Estimated by a model fitted to DFT

film of Pt(100) on HfB2(11-20); surrogate r²SCAN+rVV10; interfacial work of separation 5.55 J/m^2
film of Nb(110) on Ni2Si(100); surrogate r²SCAN+rVV10; interfacial work of separation 4.27 J/m^2